Neural-network predictions for materials that may not exist

Q: What does ML-r2SCAN+rVV10 give for Nd$_{3}$Sc$_{3}$In$_{3}$Ga$_{3}$Se$_{8}$S$_{4}$ (C2, No. 5)?
A: The E$_{f}$ is -1.51 eV per atom.

Task: estimate the ML-r2SCAN+rVV10 result for Tl4BaSe7 (P4212).
Answer: E$_{f}$ -0.62 eV per atom